The numbers that follow are not calculations or measurements: all are machine-learned estimates of what the specified method would give. Some random noise has been added.

At the ML-estimated r2SCAN level, the interfacial segregation energy for substitutional gallium sitting between the FeB4 (relaxed from COD 1512396) film and the SiGe(001) surface (remark: an idealized interface) is about -0.8 eV.
The ML-estimated r2SCAN prediction for the segregation energy of the NiSi/Ge(111) interface with a single boron atom replacing Ge (remark: an idealized interface) is about -0.23 eV.
For a single fluorine interstitial at the Ir (fcc)/Si(110) interface (remark: an idealized interface), we find the ML-estimated r2SCAN interfacial segregation energy to be -1.27 eV.
Density functional theory with ML-estimated r2SCAN puts the interface segregation energy (referenced to the dopant inside the semiconductor, negative if the best interface site attracts it) for the Ca/Si(110) heterointerface hosting sulfur on the Si sublattice (remark: an idealized interface) at about -2.57 eV.
For a system consisting of zinc at an interstitial site at the Si(001) face beneath a layer of a-Al2O3 (remark: an idealized interface; a learned potential made the glass), the ML-estimated r2SCAN best-site segregation energy is -0.5 eV.
Estimated segregation energy (best interface site versus semiconductor bulk, negative values favour pile-up) for a single silicon atom replacing Ge sitting between the ZrGe2 film and the Ge(111) surface (remark: an idealized interface) (ML-estimated r2SCAN): about -0.3 eV.
The interface segregation energy (referenced to the dopant inside the semiconductor, negative if the best interface site attracts it) obtained with ML-estimated r2SCAN for the Hf4CuSi4/Si(110) heterointerface hosting one palladium atom in an interstitial position (remark: an idealized interface) is about -2.66 eV.
Applied to substitutional selenium on the Si site placed at the Pt3Sn-on-Si(001) interface (remark: an idealized interface), ML-estimated r2SCAN gives the segregation energy per dopant atom as about -1.91 eV.
For the Co_i defect at the interface of YGa6 on SiGe(001) (remark: an idealized interface), the interfacial dopant segregation energy at the ML-estimated r2SCAN level of theory is -1.34 eV.
The ML-estimated r2SCAN best-site segregation energy (interface minus semiconductor interior) for a single tellurium atom replacing Si at the plane of contact between Ti (hcp) and Si(110) (remark: an idealized interface) is about -2.3 eV.
For RhSb (relaxed from COD 9009911) on Si(001) with the nitrogen interstitial at the interface (remark: an idealized interface), the best-site segregation energy at the ML-estimated r2SCAN level of theory is about -2.2 eV.
The interfacial segregation energy for a single zirconium interstitial at the buried interface of NiGa-covered SiGe(001) (remark: an idealized interface), according to ML-estimated r2SCAN, is -1.78 eV.
The ML-estimated r2SCAN prediction for the dopant segregation energy (best interface site relative to the semiconductor interior, negative if the interface is preferred) of the zinc interstitial at the interface of Ge(001) with an overlayer of GdSi (FeB type) (remark: an idealized interface) is -2.6 eV.
The ML-estimated r2SCAN value of the interface segregation energy for cobalt at an interstitial site where Ca (fcc) meets Ge(001) (remark: an idealized interface) is -1.8 eV.
System: the gold interstitial at the interface of Si(110) with an overlayer of Ca (remark: an idealized interface); functional: ML-estimated r2SCAN; bulk-to-interface segregation energy: -3.8 eV.
Note that the ML-estimated r2SCAN segregation energy (minimum dopant energy over interface sites minus its energy within the semiconductor) for interstitial platinum at the junction of NiAs2 and Si(001) (remark: an idealized interface) is -1.89 eV.
